Machine-learning estimates, not calculations

Task: estimate the estimated hybrid DFT (HSE06) result for a B-for-Si substitution complexed with a Te-for-C substitution in 4H-SiC.
Answer: binding energy (positive if they attract) (Fermi level at mid-gap) 2.45 eV

Q: What does estimated hybrid DFT (HSE06) give for a Hf-for-Al substitution complexed with a Zr-for-Al substitution in rhombohedral AlLaO3?
A: The binding energy (positive if they attract) (Fermi level at the conduction band's bottom) is 0.11 eV.

Q: What does surrogate hybrid DFT (HSE06) give for diffusion of interstitial Au in wurtzite GaN (q = -1)?
A: The migration barrier is 1.18 eV.

Task: estimate the ML-hybrid DFT (HSE06) result for a Zr-for-Al substitution complexed with a Co interstitial in sapphire (Al2O3).
Answer: binding energy (positive if they attract) (Zr_Al(0) + Co_i(+1) → Zr_Al–Co_i(+1)) 0.73 eV

Task: estimate the estimated hybrid DFT (HSE06) result for a Fe-for-Ge substitution complexed with a Be interstitial in zinc-blende Si0.5Ge0.5 (ordered alloy).
Answer: binding energy (positive if they attract) (between neutral defects) 0.52 eV

Q: What does ML-hybrid DFT (HSE06) give for C on O's site next to K on La's site in hexagonal La2O3 (space group P-3m1) (remark: shallow levels aren't counted)?
A: The transition level above valence band (-3/-4) is 4.28 eV.

Task: estimate the ML-hybrid DFT (HSE06) result for a S substitutional complexed with a C interstitial in Ge-I.
Answer: binding energy (positive if they attract) (between neutral defects) 2.15 eV

Task: estimate the surrogate hybrid DFT (HSE06) result for a Bi substitutional complexed with a H substitutional in C (space group Fd-3m, No. 227).
Answer: binding energy (positive if they attract) (Bi_C(+1) + H_C(-1) + h⁺ → Bi_C–H_C(+1)) 5.62 eV